# A fitted model's guesses for known or invented materials (not simulated directly)

formula, space group, functional, states at Fermi level with spin-orbit coupling [per eV per atom]
ScTaZn, P4/nmm, ML-r²SCAN, 0.79
Ba8Sr6Ag, R-3, ML-r²SCAN, 0.89
Y7Zr4ScAs12, P2/c, ML-r²SCAN, 0.289
ZrTi2NbNi8, I4/mmm, ML-r²SCAN, 0.438